Throughout this document, values are a machine-learned model's estimates of what the named functional would produce, not calculations or measurements. Some random noise has been added.

Question: For the Sb(0001)/W₂C(111) (ζ-Fe2N type) interface after the addition of S impurities at 8.2e14 cm⁻² (remark: this method has passed no lab check, and failed one on pairs that react), what is the film-substrate work of separation (including relaxation, with the impurity remaining on the surface where it is more stable) in surrogate r²SCAN+rVV10? Answer: about 0.2 J/m2.
The relaxed separation work (lower of the values for leaving the impurity on the film or on the substrate) for an overlayer of Ir(111) on HfO₂(101) (tetragonal zirconia structure) with an amount of Cl equivalent to 3/4 ML at the buried interface (remark: this method failed a lab check: a work of adhesion's change between two substrates), according to surrogate r²SCAN+rVV10, is 1.0 J/m2.
For W(110) bonded to HfN(110) (rock salt type) with 9.2e14 Cl atoms per square centimetre in between (remark: not checked against measurements), the surrogate r2SCAN work of separation after relaxation is 1.0 J/m2.
If surrogate r²SCAN+rVV10 is used for Fe(110) on ZnF₂(110) (rutile type) with 4.8 atoms of Cl per square nanometre between them (remark: this method failed a lab check: a work of adhesion's change between two substrates), the resulting relaxed work of separation (impurity left on the energetically preferred surface) is 0.3 J/m2.
Going by surrogate r2SCAN, the relaxed work of separation (cost per unit area of detaching the film, with the impurity on the more favourable face) for the CuAu(101)/WO₂(100) (tugarinovite type) junction incorporating C at a coverage of 0.80 ML (remark: not checked against measurements) should be 0.8 J/m2.
Based on surrogate r²SCAN+rVV10, the relaxed film-substrate work of separation for the TiN(001)/HfO₂(111) (baddeleyite structure) boundary decorated with 2.1 atoms/nm² of H (remark: this method failed a lab check: a work of adhesion's change between two substrates) is estimated at 0.7 J/m2.
[surrogate r²SCAN+rVV10] The relaxed film-substrate work of separation for CuPd(110) deposited over 6.9e14 atoms/cm² of Mg on YF₃(001) (β-YF3 type) (remark: this method failed a lab check: a work of adhesion's change between two substrates) is 1.6 J/m2.
For a system consisting of Nb(110) on Nb₂O₅(111) (B-type pentoxide type) with 6.9e14 atoms/cm² of Cl where the two meet (remark: this method failed a lab check: a work of adhesion's change between two substrates), the surrogate r²SCAN+rVV10 relaxed separation energy per unit area is 0.41 J/m2.
If you need the interfacial work of separation for Ta-ended Ta₂B(001) (CuAl2 type) covered first with Cr at an areal density of 12.0 nm^-2 and then with Nb(110) (remark: this method has passed no lab check, and failed one on pairs that react), surrogate r²SCAN+rVV10 gives about 4.7 J/m2.
Surrogate r2SCAN puts the interfacial work of separation for Sn(100) on HfSi(210) (FeB type) with 7.5 atoms/nm² of Cl between them (remark: not checked against measurements) at about 0.2 J/m2.
The value we adopt for the surrogate r²SCAN+rVV10 impurity-modified work of separation of the interface between Ni(111) and Si₃N₄(0001) (β-silicon nitride structure) containing 0.67 ML of P (remark: this method failed its lab check) is 1.64 J/m2.
In surrogate r²SCAN+rVV10, the work of separation (relaxed, with the impurity staying on whichever surface gives the lower energy) associated with Ru(0001) bonded to MoN(101̄0) (δ-MoN type) with 6.2 atoms/nm² of O in between (remark: this method has passed no lab check, and failed one on pairs that react) is about 0.8 J/m2.
The value we adopt for the surrogate r2SCAN work of adhesion (energy per area to part the interface into relaxed surfaces, leaving the impurity where the energy is lower) of a layer of Cd(0001) on a substrate of ZrO₂(101) (tetragonal zirconia structure) with O impurities at 8.8e14 cm⁻² sandwiched between them (remark: not checked against measurements) is 0.40 J/m2.
Here the work of adhesion (energy per area to part the interface into relaxed surfaces, leaving the impurity where the energy is lower) for In(101) deposited over O at 0.42 monolayer coverage on SiC(112̄0) (4H structure) (remark: this method failed its lab check) is given by surrogate r²SCAN+rVV10 as 2.9 J/m2.
Here the relaxed separation work for Ga₂O₃(112̄0) (corundum structure) covered first with 14.3 O atoms per square nanometre and then with Rh(001) (remark: not checked against measurements) is given by surrogate r2SCAN as about 0.1 J/m2.
For Ag(111)/HfO₂(101) (tetragonal zirconia structure) with 8.9 atoms of F per square nanometre between film and substrate (remark: not checked against measurements), the surrogate r2SCAN relaxed separation energy per unit area is 1.18 J/m2.
For a system consisting of Si-ended V₃Si(111) (A15 type) covered first with C at an areal density of 5.3 nm^-2 and then with Ag(001) (remark: not checked against measurements), the surrogate r2SCAN work of separation is 1.3 J/m2.
